{"compound": "Zn7P10", "space_group": "#43", "system": "phosphorus-site sulfur, in the growth that favours it most", "method": "ML-r2SCAN with HSE06 band edges", "remark": "further charges may be stable", "formation energy ΔEf with the Fermi level at the center of the bandgap [eV]": 0.41}